Sr3Ga4Ge2As2S10 (R-3m, rhombohedral) by ML-hybrid DFT (HSE06) => estimated energy band gap 1.6 eV
Sr4Te3Se (I-42m) by ML-G0W0 with spin-orbit coupling => estimated energy band gap 3.6 eV
NaCrTe2 (P6_3mc, hexagonal) by ML-DD-r²SCANH with spin-orbit coupling => estimated energy band gap 0.8 eV
Ba2GdAlSe5 (Cmc2_1, orthorhombic) by ML-hybrid DFT (HSE06) => estimated energy band gap 2.4 eV
K3AgPd20Se32 (P4/mmm, tetragonal) by ML-hybrid DFT (HSE06) => estimated energy band gap 0.0 eV
Rb2CuVO4 (Pnma, orthorhombic) by ML-DD-r²SCANH with spin-orbit coupling => estimated energy band gap 5.0 eV
Y6Mg3O2N2Se6F2 (P-1, triclinic) by ML-hybrid DFT (HSE06) => estimated energy band gap 3.1 eV
Sc4Cd6Sn8Sb5P9 (R3m) by ML-GW (G0W0@HSE06) => estimated energy band gap 0.5 eV